ML-r²SCAN+rVV10 with HSE06 band edges gives rhombohedral RbErO₂(0001) grown on cubic NaCl(110) (remark: 4f levels left out) an E_v(film) - E_v(substrate) of 5.16 eV.